{"compound": "Li2HgGeSe4", "space_group": "Imm2", "method": "ML-r²SCAN", "average electron effective mass [mₑ]": 0.231}
{"compound": "non-crystalline Si0.72Al0.28OxNy (N/(N+O) = 0.11)", "method": "ML-r²SCAN", "remark": "a learned potential made the glass", "ε(0)": 5.18}
{"compound": "β-(AlxGa1−x)2O3 (x = 0.75)/β-(AlxGa1−x)2O3 (x = 0.625) heterojunction (substrate: β-Al0.25Ga1.75O3(001))", "method": "an ML model of a dielectric-dependent hybrid+SOC", "remark": "this method failed a lab check", "conduction band lineup (β-Al1.25Ga0.75O3 measured from β-Al1.5Ga0.5O3) [eV]": -0.18}
{"compound": "NbP", "space_group": "I41md", "system": "Nb and P on each other's sites, charge: 0", "method": "ML-r²SCAN", "energy cost of swapping two nearby atoms [eV]": 7.16}
{"compound": "cubic Li23Ga6Au", "space_group": "Fm-3m", "method": "ML-HSE", "predicted band gap [eV]": 0.00}
{"compound": "trigonal SrGe4O9", "space_group": "P321", "method": "ML-r²SCAN", "ε∞": 3.22}
{"compound": "monoclinic Cs4Na14Pb9O18", "space_group": "C2/m", "method": "ML-r2SCAN+rVV10", "E_f [eV atom⁻¹]": -1.46}
{"compound": "hexagonal indium phosphide (InP)", "space_group": "P6_3mc", "system": "Pd_In", "method": "an ML model of the study of a defect (r2SCAN, against HSE06's band edges)", "remark": "further charges may be stable", "mid-gap defect formation energy in the most favourable chemical-potential limit [eV]": 2.53}
{"compound": "orthorhombic Ag2CoSiO4", "space_group": "Cmc2_1", "method": "ML-r2SCAN+U and HSE06", "ε∞": 3.90}
{"compound": "hexagonal CaP(10-10)/hexagonal MoTe2(0001), lattice match 2", "method": "ML-r2SCAN+rVV10 with HSE06 band edges", "valence band lineup (CaP measured from MoTe2) [eV]": 0.65}
{"compound": "monoclinic CaTiSi2O7", "space_group": "C2", "method": "ML-HSE", "static k value": 15.3}
{"compound": "Fe2Co4ZnGe", "space_group": "P4/mmm", "method": "ML-r²SCAN", "K0 [GPa]": 197}